Estimates from a network trained on simulations (not simulated directly):

Compound	Space group	Method	Result
GaZnIrRh	F-43m, #216	ML-r²SCAN	bulk modulus B_0 227 GPa
GaNd3	Pm-3m, #221	ML-r²SCAN	formation enthalpy -0.31 eV per atom